ML-r2SCAN+rVV10 predicts that Ca3SnPb2Cl18 (P42212) has a valence-band hole effective mass of 7.0 m_e.
ML-DFT-r2SCAN gives the (111) surface of RaScSi6 (Pm-3m) a meta-GGA (r2SCAN) adsorption energy for *N of -0.87 eV.
ML-DFT-r2SCAN gives CaPd2AsS (No. 139) an ωp of 3.82 eV.
ML-r2SCAN+rVV10 gives amorphous Ge14Te51S35 (remark: a learned potential made the glass) a density of 4.48 g/cm^3.
ML-DFT-r2SCAN gives ScGaB2O6 (No. 15) an estimated energy band gap of 4.91 eV.
ML-r2SCAN+rVV10 predicts that the Tm_Rb–Rb_Tm double antisite in RbTmSiS4 (No. 62) (charge: 0) has an E_f (close antisite pair) of 3.50 eV.
ML-r2SCAN with HSE06 band edges predicts that Lu on Ga's site in LuGaO3 (R-3c) (remark: further charges may be stable) has a (-/0) level relative to the valence band maximum of 5.77 eV.
ML-r2SCAN+rVV10 gives TaS2(0001) on ScAlN2(010) [wurtzite (10-10)] (remark: this method failed a lab check) a W_sep of 1.17 J m⁻².